Surrogate-model predictions

{"compound": "polar orthorhombic HfO2", "system": "complex of Lu at a site normally held by Hf and the In-on-Hf substitution at nearest-neighbour separation", "method": "ML-predicted HSE06", "remark": "shallow levels aren't counted", "+1/0 charge-state transition energy above the VBM [eV]": 0.44}
{"compound": "C", "space_group": "Fd-3m", "system": "nearest-neighbour pair of a single In atom replacing C and one Sn atom in place of a host C atom", "method": "ML-estimated HSE06", "remark": "shallow levels aren't counted", "position of the +2/+1 level above the VBM [eV]": 0.03}
{"compound": "β-Si3N4", "space_group": "P63/m", "system": "C_i defect and the Ta_Si substitutional defect on neighbouring sites", "method": "ML-predicted HSE06", "remark": "shallow levels aren't counted", "thermodynamic charge transition level (+3/+2) from the valence band [eV]": 0.08}